These calculated values have been blurred a little, so none is exact

corundum Al2O3, diffusion of O-site N via O vacancies, singly negative
functional: approximate DFT-r2SCAN
remark: At the highest saddle the closed shell isn't the lowest electronic state
migration energy (E_m) for three-dimensional transport: 5.39 eV

LiTaO3 [R3c], Cu migration by the interstitial mechanism, rhombohedral, charge +2, unpaired electrons: 1
functional: approximate DFT-r2SCAN
migration barrier within the (0 0 1) plane: 0.89 eV